All results below come from a machine-learned surrogate that estimates what the named method would give; none is a calculation or measurement. Some random noise has been added.

Property: pairing energy for neutral pair from neutral constituents (positive means attraction); system: the O_{Ge}-Nb_{i} complex in zinc-blende Si0.5Ge0.5 (ordered alloy); ML-DFT-HSE06 value: 1.9 eV.
If ML-DFT-HSE06 is used for Ni on Ge's site next to interstitial W in diamond-cubic Ge (Fd-3m), the resulting binding energy of the complex (positive means attraction) for neutral pair from neutral constituents is 2.42 eV.
The predicted E_b (neutral pair from neutral constituents, isolated defects minus complex) for the Nb-Ru pair (Nb_Si–Ru_Si) in Si (silicon), using ML-DFT-HSE06, is 2.0 eV.
The pairing energy for neutral pair from neutral constituents (energy released on pairing) for the hafnium-lithium pair (Hf(i)–Li(i)) in zinc-blende Si0.5Ge0.5 (compositionally ordered alloy), according to ML-DFT-HSE06, is about 0.5 eV.
The binding energy (positive if they attract) (between neutral defects) that ML-DFT-HSE06 assigns to P on Ge's site next to interstitial Al in diamond-cubic Ge (Fd-3m) is 0.97 eV.
Going by ML-DFT-HSE06, the complex binding energy (neutral defects, isolated defects minus complex) for Al on Ge's site next to Pt on Ge's site in diamond-cubic Ge (Fd-3m) should be 0.45 eV.
For Ga at a substitutional site neighboring a Zn interstitial (Ga_Ge–Zn_i) in diamond-cubic germanium (Fd-3m), the binding energy of the complex for neutral pair from neutral constituents (positive means attraction) expected from ML-DFT-HSE06 is about 1.4 eV.
Applied to a vanadium dopant on a Ge site paired with a C dopant on a Ge site in zinc-blende SiGe (ordered mixed crystal), ML-DFT-HSE06 gives the association energy (positive = bound) for neutral pair from neutral constituents as about 0.34 eV.
The binding energy (positive if they attract) (between neutral defects) that ML-DFT-HSE06 assigns to tin replacing germanium neighboring tantalum replacing germanium in zinc-blende Si₀.₅Ge₀.₅ (an ordered alloy) is 0.5 eV.
System: an oxygen interstitial defect neighboring gallium substituting for silicon in zinc-blende Si0.5Ge0.5 (F-43m, chemically ordered alloy); functional: ML-DFT-HSE06; pairing energy (neutral defects, energy released on pairing): about 0.15 eV.
In the case of the complex formed by Li substituting for Ge and Cr substituting for Ge in zincblende Si₀.₅Ge₀.₅ (ordered alloy structure), the binding energy of the complex (positive means attraction) for neutral pair from neutral constituents from ML-DFT-HSE06 is 1.0 eV.
For Sc on Ge's site next to interstitial H in zinc-blende SiGe (F-43m, an ordered alloy), ML-DFT-HSE06 gives the E_bind for neutral defects (> 0 is attractive) as 2.4 eV.
For reference, the ML-DFT-HSE06 binding energy Eb (neutral defects, positive if bound) for Ni at an interstitial site complexed with La on a lattice site in α-germanium is 1.9 eV.
For La on Ge's site next to S on Ge's site in diamond-cubic Ge (Fd-3m), the binding energy of the complex for neutral pair from neutral constituents (energy released on pairing) at the ML-DFT-HSE06 level of theory is 2.87 eV.
This section concerns the S_{Si}-Co_{i} complex in zincblende Si0.5Ge0.5 (an ordered alloy), whose complex binding energy (energy released on pairing) for neutral defects in ML-DFT-HSE06 is 0.9 eV.
The ML-DFT-HSE06 number for the interstitial trapping energy of Ti at an interstitial site added to a vacancy decorated with three N on adjacent substitutional sites in diamond cubic silicon (remark: all defects neutral) is 1.6 eV.
If ML-DFT-HSE06 is used for a Se substitutional next to the Ta interstitial in Si (elemental silicon), the resulting pair binding energy (neutral defects, positive = bound) is 0.78 eV.
